## Zn7(CCs2)6(OH)F (space group Cm), (201) surface
ML-r2SCAN+rVV10 results
ionization potential (IP): 2.00 eV